amorphous niobium aluminum magnesium lanthanum oxynitride (Nb0.49Al0.21Mg0.21La0.09O1.371N0.343); ML-r2SCAN meta-GGA (remark: a learned potential made the glass); static relative permittivity: 20
tin diiodide (No. 62); ML-r2SCAN+rVV10 (remark: without LO-TO splitting); highest-frequency Γ mode without LO–TO splitting: 140 cm⁻¹
CsCu3TiSe4 (No. 11); ML-DD-r2SCANH with spin-orbit coupling; estimated energy band gap: 2.5 eV
Si(111) covered by Ca5Ge3; ML-r2SCAN meta-GGA; interfacial energy: 0.3 J m-2
amorphous Si0.66B0.25La0.09O1.83; ML-r2SCAN+rVV10 (remark: a learned potential made the glass); ΔEf: -2.9 eV/atom
Li2La6Mn2Pb3S9O14 (P1); ML-r2SCAN meta-GGA; estimated energy band gap: 0.3 eV
Mg3Te2Bi4 (P-6m2); ML-r2SCAN+rVV10 (remark: without LO-TO splitting); highest-frequency Γ mode without LO–TO splitting: 225 cm⁻¹
junction between KNbO3 and BaTixGe1−xO3 (x = 0.25), strained to GdScO3 (001); an ML model of a dielectric-dependent hybrid+SOC (remark: this method failed a lab check); VBO (KNbO3 relative to BaTi0.25Ge0.75O3): -0.1 eV
R-3m Ba2NF(01-12) on Fd-3m Si(111), fit 3; ML-r2SCAN+rVV10 with HSE06 band edges; VBO (Ba2NF relative to Si): -0.1 eV
(001) Zr4NbC4 surface (No. 87); ML-r2SCAN meta-GGA; work function φ: 3.6 eV
Ba2Hf2Bi2O3F14 (No. 166); ML-r2SCAN+rVV10; estimated energy band gap: 1.5 eV
SrMoO3(110) covered by CuAu(101); ML-r2SCAN+rVV10 (remark: this method failed a lab check); interface separation energy: 1.4 J m-2
La4ZnCoTc2O16 (No. 2); ML-PBEsol+U; static dielectric constant ε0: 26
(100) Pb2TiN4 surface (No. 135); ML-r2SCAN+rVV10; surface energy: 0.9 J m-2
bcc zinc metal, Pd in dilute solid solution; ML-r2SCAN meta-GGA; E_sol relative to the pure solute element: -1.0 eV
lithium indium sulfide (No. 14); ML-HSE06 hybrid DFT; static dielectric constant ε0: 8
P-6m2 InSe(0001)/4H SiC(10-10) heterojunction; ML-r2SCAN+rVV10 with HSE06 band edges; VBO (InSe relative to SiC): 0.7 eV
Ta3Co3YSiAs (No. 20); ML-DD-r2SCANH with spin-orbit coupling; estimated energy band gap: 1.1 eV
HfMg2In4Al (No. 166); ML-r2SCAN meta-GGA; shear modulus μ: 25 GPa
ZrGa3 (Pm-3m); ML-r2SCAN+rVV10; bulk modulus K: 107 GPa
amorphous W73Si17B10; ML-r2SCAN meta-GGA (remark: a learned potential made the glass; the modulus is about 15% above a fully relaxed glass's); E: 241 GPa
CaMg4GaCu (No. 136); ML-r2SCAN meta-GGA; plasma energy: 4.5 eV
ZnMnO3 (No. 161); ML-HSE06 hybrid DFT; optical dielectric constant: 7.0
Y2Ag6In (No. 164); ML-r2SCAN meta-GGA; ΔEf: -0.2 eV/atom
MoCrRuPt (P422); ML-r2SCAN meta-GGA; bulk modulus K: 238 GPa
Re2O4Cl5 (Pnn2); ML-r2SCAN+rVV10; effective mass of electrons: 18 m_0
(110) TaRh3Ge3 surface (No. 230); ML-DFT (PBEsol); surface energy: 1.4 J m-2
HoBi2O4Cl (No. 123); ML-r2SCAN meta-GGA; optical dielectric constant: 5.1
MnTc2H3O12 (C2); ML-HSE06 hybrid DFT; optical dielectric constant: 3.1
TlVO(SO4)2 (No. 19), Hf_V center, optimal growth conditions for forming the defect; ML-r2SCAN with HSE06 band edges (remark: further charges may be stable); formation energy (EF = Eg/2): 2.0 eV
Pt5In2Ge4 (Cm); ML-r2SCAN meta-GGA; bulk modulus K: 127 GPa
junction between In0.125Al0.875As0.25Sb0.75 and In0.3125Ga0.6875As0.1875Sb0.8125, strained to AlSb (001); ML-HSE06+SOC (remark: this method failed a lab check); CBO (In0.3125Ga0.6875As0.1875Sb0.8125 relative to In0.125Al0.875As0.25Sb0.75): -0.7 eV